FeRh2Si4 [C2/m], (110) surface; ML-RPBE; energy of adsorption of OH (GGA-RPBE): -0.85 eV
Nb$_2$Ti$_6$Zr$_3$Y [Cmm2], (131) surface; ML-RPBE; RPBE ΔE$_{ads}$(*N): -3.07 eV
CoNiS$_4$ [P2$_1$/c], (010) surface; ML-RPBE; RPBE ΔE$_{ads}$(*C): 3.54 eV
Al$_2$AuPdLa [P4/nmm], (001) surface; ML-RPBE; RPBE ΔE$_{ads}$(*N): -1.33 eV
Pr3Cu3Sb4 [I-43d], (100) surface; an ML model of the study of adsorption in HSE06 (starting from r2SCAN+rVV10's structures); E$_{ads}$(O) from HSE06: -0.49 eV
GdAg3 [Pnma], (001) surface; an ML model of the study of adsorption in HSE06 (starting from r2SCAN+rVV10's structures); E$_{ads}$(S) from HSE06: -2.37 eV
V3Ru2Rh [P4/mmm], (001) surface; ML-r2SCAN; r²SCAN adsorption energy of O: -1.85 eV
Cu$_2$TaSrAs$_3$ [P-1], (010) surface; ML-RPBE; energy of adsorption of HCOO (GGA-RPBE): -1.96 eV
Zr$_3$ScN$_4$ [Cmmm], (130) surface; ML-BEEF-vdW, on RPBE's structures; adsorption energy ΔE_H calculated with the BEEF-vdW functional: -0.12 eV
TcYK$_7$O$_4$F$_7$ [Pbam], (111) surface; ML-r2SCAN; r²SCAN adsorption energy of S: -0.84 eV
La$_3$AsN [C2/m], (20-1) surface; an ML model of the study of adsorption in HSE06 (starting from r2SCAN's structures); E$_{ads}$(S) from HSE06: -3.35 eV
PtPd$_4$HfO$_{12}$ [Pnnm], (101) surface; ML-RPBE; RPBE ΔE$_{ads}$(*C): 2.69 eV